Task: estimate the ML-DFT-r2SCAN result for Mg3Li7In2 (I4/mmm).
Answer: interband part of Im ε(ω) at a photon energy of 2 eV 16.9